Estimated by a model fitted to DFT

1. diamond cubic Si (Fd-3m), Na on Si's site next to interstitial vanadium (V, which isn't a vacancy): surrogate HSE06 (remark: shallow levels aren't counted) transition level above valence band (0/-1) 1.06 eV
2. ordered zinc-blende SiGe, interstitial Cr diffusion, q=+3: ML-estimated r2SCAN migration barrier 1.17 eV
3. hafnon (HfSiO4), W–H defect pair (W_Hf–H_i): ML-predicted HSE06 binding energy (positive if they attract) (W_Hf(-2) + H_i(-1) → W_Hf–H_i(-3)) 0.37 eV
4. 2H-WSe2 (P63/mmc, #194), Hf–O defect pair (Hf_W–O_Se): ML-HSE06 (remark: shallow levels aren't counted) transition level above valence band (-1/-2) 0.64 eV
5. monoclinic HfO2 (P21/c, #14), K–Na defect pair (K_Hf–Na_Hf): ML-HSE06 (remark: shallow levels aren't counted) transition level above valence band (-4/-6) 2.89 eV
6. wurtzite ZnO (P63mc), Sn on Zn's site next to interstitial Fe: estimated HSE06 binding energy (positive if they attract) (Fermi level at mid-gap) -1.09 eV
7. wurtzite AlN, Si–Cr defect pair (Si_Al–Cr_i): ML-estimated HSE06 binding energy (positive if they attract) (between neutral defects) 1.33 eV
8. A-La2O3, Si–Cu defect pair (Si_La–Cu_i): estimated HSE06 binding energy (positive if they attract) (between neutral defects) 1.82 eV